Machine-learning estimates for real and hypothetical materials.

ML-r2SCAN+U run on V3AsPO8 [#1] finished: predicted Eg = 0.65 eV